Rough figures, taken from calculations and perturbed at random.

Density functional theory with approximate hybrid DFT (HSE06) puts the valence band offset (InAs relative to GaSb) for the InAs-on-GaSb(001) heterointerface at -0.2 eV.
The predicted valence band offset (Si0.5Ge0.5 relative to Si) for the interface between the Si0.5Ge0.5 film and the Si(111) substrate (remark: the alloy is an ordered stand-in), using approximate hybrid DFT (HSE06), is 0.31 eV.
In the approximate hybrid DFT (HSE06) description of the AlAs-on-GaAs(001) heterointerface, the valence band offset (AlAs relative to GaAs) is about -0.59 eV.
Method: approximate hybrid DFT (HSE06); property: valence band offset (Si0.75Ge0.25 relative to Si); structure: the interface of Si0.75Ge0.25 on Si(001) (remark: the alloy is an ordered stand-in); value: about 0.18 eV.
Within approximate hybrid DFT (HSE06), the valence band offset (Si0.5Ge0.5 relative to Si) for the interface between the Si0.5Ge0.5 film and the Si(001) substrate (remark: the alloy is an ordered stand-in) comes to about 0.43 eV.
The valence band offset (In0.5Al0.5As relative to In0.5Ga0.5As) for the interface of In0.5Al0.5As on In0.5Ga0.5As(001), according to approximate hybrid DFT (HSE06), is about -0.20 eV.
